Estimates for ideal, clean interfaces

Within ML-predicted r²SCAN+rVV10, bcc V(110) deposited on trigonal TiTe2(0001) is found to have a work of separation of 2.03 J/m².
Within ML-predicted r²SCAN+rVV10, cubic GaN(110) deposited on tetragonal Ca4As2O(101) is found to have a work of separation of 1.36 J/m².
hexagonal ScB2(10-11) deposited on hexagonal Cd(10-10) was studied in ML-predicted r²SCAN+rVV10, where its work of separation equals 1.81 J/m².
orthorhombic SrZrO3(001) deposited on cubic Ca3SnO(100) was studied in ML-predicted r²SCAN+rVV10, where its work of separation equals 1.05 J/m².
Within ML-predicted r²SCAN+rVV10, cubic Li2AgSb(110) deposited on cubic Ca3SnO(110) is found to have a work of separation of 1.1 J/m².
Within ML-predicted r²SCAN+rVV10, trigonal Ti6O(0001) deposited on tetragonal ZrSiSe(001) is found to have a work of separation of 2.65 J/m².
Pm-3m TiIr3(110) on Fm-3m CdF2(110) was studied in ML-predicted r²SCAN+rVV10 (remark: this method failed a lab check: work of separation), where its work of separation equals 1.98 J/m².
Within ML-predicted r²SCAN+rVV10, Fm-3m Ag(110) on F-43m ScPdSb(110) (remark: this method failed a lab check: work of separation) is found to have a work of separation of 1.75 J/m².
Within ML-predicted r²SCAN+rVV10, face-centered cubic Ni(100) deposited on CsCl-type NdCd(100) is found to have a work of separation of 3.92 J/m².
a TiAl(101) coating on NbB(111) (CrB type) was studied in ML-predicted r²SCAN+rVV10 (remark: this method has passed no lab check, and failed one on pairs that react), where its work of separation equals 3.97 J/m².
Within ML-predicted r²SCAN+rVV10, tetragonal ZrSiS(001) deposited on tetragonal Co2B(211) is found to have a work of separation of 1.64 J/m².
Within ML-predicted r²SCAN+rVV10, orthorhombic YGe3(010) deposited on bcc K(100) is found to have a work of separation of 1.31 J/m².
loellingite FeAs2(101) deposited on tetragonal SnO(001) was studied in ML-predicted r²SCAN+rVV10, where its work of separation equals 0.73 J/m².
Within ML-predicted r²SCAN+rVV10, a Pt(111) coating on B-ended W2B(001) (CuAl2 type) (remark: this method has passed no lab check, and failed one on pairs that react) is found to have a work of separation of 4.5 J/m².
Within ML-predicted r²SCAN+rVV10, a Pt3Sn(111) coating on Ni2B(112) (CuAl2 type) (remark: this method has passed no lab check, and failed one on pairs that react) is found to have a work of separation of 3.46 J/m².
Fm-3m Ni(110) on P21/c Co2Al9(001) was studied in ML-predicted r²SCAN+rVV10, where its work of separation equals 4.59 J/m².
Within ML-predicted r²SCAN+rVV10, tetragonal MoO2(001) deposited on monoclinic InNbO4(11-1) (remark: this method failed a lab check: work of separation) is found to have a work of separation of 1.68 J/m².
Within ML-predicted r²SCAN+rVV10, hexagonal Be(10-11) deposited on hexagonal Hf5Si3(0001) is found to have a work of separation of 3.17 J/m².
Within ML-predicted r²SCAN+rVV10, cubic Cu3Au(111) deposited on orthorhombic BaCO3(100) (remark: this method failed a lab check: work of separation) is found to have a work of separation of 0.71 J/m².
Within ML-predicted r²SCAN+rVV10, tetragonal TiGa3(112) deposited on cubic BeS(110) (remark: this method failed a lab check: work of separation) is found to have a work of separation of 0.78 J/m².
Within ML-predicted r²SCAN+rVV10, cubic TmAu(110) deposited on cubic BaSnO3(110) (remark: this method failed a lab check: work of separation) is found to have a work of separation of 2.61 J/m².
CsCl-type TbZn(110) deposited on cubic LaMg(110) was studied in ML-predicted r²SCAN+rVV10, where its work of separation equals 1.86 J/m².
Within ML-predicted r²SCAN+rVV10, hexagonal PbI2(0001) deposited on cubic C(111) is found to have a work of separation of 0.54 J/m².
hexagonal Zr5Al3C(10-10) deposited on rhombohedral LiPb(11-20) was studied in ML-predicted r²SCAN+rVV10, where its work of separation equals 1.7 J/m².